{"formula": "orthorhombic GeWNi", "sg": "Pnma, orthorhombic", "xc": "ML-DFT (r2SCAN)", "ωp [eV]": 2.29}
{"formula": "tetragonal Ca4Cu8SbAsP6", "sg": "P-4m2, tetragonal", "xc": "ML-DFT (r2SCAN)", "ωp [eV]": 3.94}
{"formula": "orthorhombic KAg2AsSe4", "sg": "I222, orthorhombic", "xc": "ML-r2SCAN+rVV10", "ωp [eV]": 0.66}
{"formula": "tetragonal CaInSn2", "sg": "P4/mmm, tetragonal", "xc": "ML-DFT (r2SCAN)", "ωp [eV]": 7.28}
{"formula": "tetragonal Mg12Au2Ga5", "sg": "P4mm, tetragonal", "xc": "ML-DFT (r2SCAN)", "ωp [eV]": 4.81}
{"formula": "tetragonal Mg12SiRh2", "sg": "I4/mmm, tetragonal", "xc": "ML-DFT (r2SCAN)", "ωp [eV]": 4.44}
{"formula": "triclinic V3Ni4Te6Mo2As12", "sg": "P1, triclinic", "xc": "ML-DFT (r2SCAN)", "ωp [eV]": 1.04}
{"formula": "orthorhombic YSnGa", "sg": "Cmcm, orthorhombic", "xc": "ML-DFT (r2SCAN)", "ωp [eV]": 4.84}
{"formula": "trigonal Sc6Zn18InSn13", "sg": "P3, trigonal", "xc": "ML-DFT (r2SCAN)", "ωp [eV]": 2.80}
{"formula": "orthorhombic La3Hf8Al3", "sg": "Immm, orthorhombic", "xc": "ML-DFT (r2SCAN)", "ωp [eV]": 2.31}
{"formula": "orthorhombic YZn4Fe2", "sg": "Cmmm, orthorhombic", "xc": "ML-DFT (r2SCAN)", "ωp [eV]": 4.70}
{"formula": "trigonal Sc10Cu13SiPt2", "sg": "P3m1, trigonal", "xc": "ML-DFT (r2SCAN)", "ωp [eV]": 2.40}